Machine-learning estimates, not calculations

According to estimated HSE06, a nearest-neighbor pair of Ti on the Hf site and Mo substituting for Si in hafnon, HfSiO4 has a binding energy (positive if they attract) (Mo_Si(-2) + Ti_Hf(-2) → Mo_Si–Ti_Hf(-4)) of -0.42 eV.

According to ML-estimated HSE06, a complex of a Ge atom occupying a Zn site and a S atom occupying an O site in wurtzite ZnO has a binding energy, neutral complex from neutral partners of 0.17 eV.

At the ML-predicted HSE06 level, a Ge atom occupying an In site paired with La at an In site in bixbyite In2O3 (Ia-3) shows a complex binding energy for total charge +2 of 0.11 eV.

According to estimated HSE06, the Fe_Zr-Li_Zr pair in monoclinic ZrO2 (P21/c) has an energy gain upon Fe_Zr(+1) + Li_Zr(+1) → Fe_Zr–Li_Zr(+2) of 0.26 eV.

At the ML-HSE06 level, a Fe interstitial paired with an extra, interstitial Li atom in hexagonal GaN shows a binding energy for Fe_i(+2) + Li_i(+1) → Fe_i–Li_i(+3) of -0.67 eV.

At the estimated HSE06 level, the 1NN complex of one Al atom in place of a host Zr atom with Si at a site normally held by Zr in HfZrO4 (Pc) (an ordered alloy) shows a fixed-charge binding energy (q = 0) of 0.71 eV.

At the ML-estimated HSE06 level, the Cu_i-H_i complex in α-quartz SiO2 shows a defect-pair binding energy for Cu_i(+2) + H_i(+1) → Cu_i–H_i(+3) of -1.79 eV.

At the ML-estimated HSE06 level, the O_Ti-Cl_i pair in rutile TiO2 shows a pair binding energy at total charge 0 of 1.18 eV.

At the estimated HSE06 level, W substituting for Hf paired with an extra, interstitial Fe atom in HfO2 (Pca21) shows a binding energy (positive if they attract) (W_Hf(0) + Fe_i(+1) → W_Hf–Fe_i(+1)) of 0.49 eV.

According to surrogate HSE06, the Ge_Si-Pd_C complex in 4H-SiC has a defect-pair binding energy for Ge_Si(0) + Pd_C(+1) → Ge_Si–Pd_C(+1) of 0.15 eV.

According to ML-estimated HSE06, C occupying one B site immediately neighbouring Ni at an interstitial site in zinc-blende BAs has a binding energy (positive if they attract) (C_B(-1) + Ni_i(0) → C_B–Ni_i(-1)) of 0.58 eV.

According to surrogate HSE06, the nearest-neighbour pair of substitutional Se on the O site and the Na-on-Zr substitution in zircon, ZrSiO4 has a pair binding energy (Na_Zr(+1) + Se_O(+2) → Na_Zr–Se_O(+3)) of 3.63 eV.

According to estimated HSE06, phosphorus on the selenium site next to a lithium atom at an interstitial site in 2H-WSe2 has a binding energy with pair and constituents neutral of 1.87 eV.

At the estimated HSE06 level, P on the Mg sublattice immediately neighbouring the Ge-on-Mg substitution in rock-salt MgO shows a pair binding energy at total charge -3 of 1.71 eV.

According to ML-HSE06, the Cl_i defect directly beside interstitial Cu in diamond cubic Si (Fd-3m) has a binding energy of the complex formed via Cl_i(0) + Cu_i(0) → Cl_i–Cu_i(0) of 0.88 eV.

At the surrogate HSE06 level, a single C atom replacing O paired with Ta at a site normally held by Sn at nearest-neighbour distance in rutile SnO2 shows a binding energy of the +5 complex of -1.1 eV.